{"compound": "BaAu2Te2S6", "space_group": "P-1", "method": "ML-r2SCAN+rVV10", "hole effective mass [m₀]": 1.36}
{"compound": "triclinic C6H4FeF3O4S", "space_group": "P-1", "method": "ML-r2SCAN+rVV10", "hole effective mass [m₀]": 21.6}
{"compound": "orthorhombic C16H8Se3", "space_group": "Pmn21", "method": "ML-r2SCAN+rVV10", "hole effective mass [m₀]": 3.8}
{"compound": "BiMgZnInO6", "space_group": "Pna21", "method": "ML-DFT-r2SCAN", "hole effective mass [m₀]": 7.2}
{"compound": "tetragonal MgCdHfTe4", "space_group": "I-4", "method": "ML-r2SCAN+rVV10", "hole effective mass [m₀]": 0.99}
{"compound": "rhombohedral KTaN2", "space_group": "R-3m", "method": "ML-r2SCAN+rVV10", "hole effective mass [m₀]": 0.54}
{"compound": "PdAlF6", "space_group": "P-1", "method": "ML-r2SCAN+U", "hole effective mass [m₀]": 13.9}
{"compound": "K5ErMo4O16", "space_group": "C2/c", "method": "ML-DFT-r2SCAN", "hole effective mass [m₀]": 17.2}
{"compound": "monoclinic RbBiGeS4", "space_group": "Cm", "method": "ML-r2SCAN+rVV10", "hole effective mass [m₀]": 1.58}
{"compound": "monoclinic Zn2Ge3O8", "space_group": "C2/m", "method": "ML-r2SCAN+U", "hole effective mass [m₀]": 2.46}
{"compound": "triclinic HfZr2Pb6I8F16", "space_group": "P-1", "method": "ML-DFT-r2SCAN", "hole effective mass [m₀]": 0.98}
{"compound": "monoclinic ThSe2", "space_group": "P21/m", "method": "ML-r2SCAN+rVV10", "hole effective mass [m₀]": 0.53}
{"compound": "LiVPO4", "space_group": "Cmcm", "method": "ML-r2SCAN+U", "hole effective mass [m₀]": 12.8}
{"compound": "orthorhombic Cs5SbS4Cl2", "space_group": "Amm2", "method": "ML-r2SCAN+rVV10", "hole effective mass [m₀]": 6.9}
{"compound": "RbKHgF4", "space_group": "P21/m", "method": "ML-r2SCAN+rVV10", "hole effective mass [m₀]": 3.5}
{"compound": "triclinic BaCaAs2O7", "space_group": "P-1", "method": "ML-DFT-r2SCAN", "hole effective mass [m₀]": 10.9}
{"compound": "monoclinic Na2Ga2PdSe6", "space_group": "C2/c", "method": "ML-r2SCAN+rVV10", "hole effective mass [m₀]": 1.16}
{"compound": "triclinic Na6WSb4", "space_group": "P1", "method": "ML-DFT-r2SCAN", "hole effective mass [m₀]": 1.29}
{"compound": "KCaBiF6", "space_group": "Cmcm", "method": "ML-DFT-r2SCAN", "hole effective mass [m₀]": 3.5}
{"compound": "Tl2Cu2ThTe4", "space_group": "C2/m", "method": "ML-r2SCAN+rVV10", "hole effective mass [m₀]": 0.69}
{"compound": "orthorhombic KPO2F2", "space_group": "Cmcm", "method": "ML-r2SCAN+rVV10", "hole effective mass [m₀]": 5.2}
{"compound": "tetragonal (AsBr4)(AsF6)", "space_group": "P4/n", "method": "ML-r2SCAN+rVV10", "hole effective mass [m₀]": 4.0}
{"compound": "triclinic CaMg8ZnCo3O16", "space_group": "P-1", "method": "ML-DFT-r2SCAN", "hole effective mass [m₀]": 5.9}
{"compound": "Ca5Si2P6", "space_group": "Pbam", "method": "ML-r2SCAN+rVV10", "hole effective mass [m₀]": 0.59}